However they are worded, all statements below give machine-learned estimates of the named method's results, not calculations or measurements. Some random noise has been added.

[ML-estimated HSE06] The total complex binding energy (summed formation energies of the neutral constituents minus that of the neutral cluster) for a vacant site bordered by one Bi and three Sn in substitutional positions in silicon is about 4.20 eV.
In the case of W at a site normally held by Ge and a single Li atom replacing Ge on neighbouring sites in Ge, the binding energy (separated minus paired, all defects neutral) from ML-estimated HSE06 is 1.9 eV.
Property: total neutral-cluster binding energy; system: the NGe3V complex in Si (Fd-3m); ML-estimated HSE06 value: 3.6 eV.
Density functional theory with ML-estimated HSE06 puts the interstitial binding energy (relative to the existing neutral cluster and a distant neutral interstitial, positive if bound) for silicon containing the Mo_i defect attached to a vacant site bordered by three Te in substitutional positions at 1.6 eV.
Result for a vacancy decorated with one Be on adjacent substitutional sites in germanium with an extra B atom between lattice sites attached (remark: all defects neutral), ML-estimated HSE06 level, interstitial trapping energy: 4.7 eV.
Modelling an extra Mo atom between lattice sites attached to the vacancy-dopant cluster AsV in Ge (Fd-3m) with ML-estimated HSE06, one finds that the neutral-interstitial binding energy is 3.20 eV.
The ML-estimated HSE06 pair binding energy (energy of the isolated neutral defects minus that of the neutral pair) for SiGe, ordered as zinc blende (the real alloy is random) with vanadium on the Ge sublattice sitting right next to Co at a site normally held by Ge is about 1.17 eV.
Within ML-estimated HSE06, the neutral-state binding energy for a complex of Te on a host lattice site and one Ta atom in place of a host Si atom at nearest-neighbour separation in Si (Fd-3m) comes to 1.24 eV.
The ML-estimated HSE06 binding energy (neutral pair relative to its separate neutral parts, positive if bound) for Cu on the Si sublattice and the W_i defect in adjacent positions in the SiGe lattice is about 2.4 eV.
Within the ML-estimated HSE06 approximation, the pairing energy (isolated neutral defects minus neutral pair, positive if bound) for the nearest-neighbour configuration of one Co atom in place of a host Si atom and the As_Ge substitutional defect in SiGe, ordered as zinc blende (the real alloy is random) takes the value 2.0 eV.
The entry for Ta on the Ge sublattice and Cr on a host lattice site side by side in germanium (remark: all defects neutral) records the ML-estimated HSE06 defect-pair binding energy as 1.89 eV.
Using ML-estimated HSE06, we find that the neutral-pair binding energy for Y occupying one Ge site with Ru at an interstitial site as its nearest neighbour in SiGe (F-43m) is about 2.61 eV.
Q: What is the ML-estimated HSE06 defect-pair binding energy for the Bi-on-Si substitution with Re on a host lattice site as its nearest neighbour in silicon (remark: all defects neutral)? A: 1.01 eV.
For Ge (Fd-3m) containing an interstitial B atom attached to the vacancy-dopant cluster B4V, the ML-estimated HSE06 incremental binding energy (separate cluster and interstitial minus the combined complex, all neutral) is 3.59 eV.
Going by ML-estimated HSE06, the incremental interstitial binding energy for a vacancy whose nearest neighbours include four B in Si (Fd-3m) after capturing Zr at an interstitial site (remark: all defects neutral) should be about 4.4 eV.
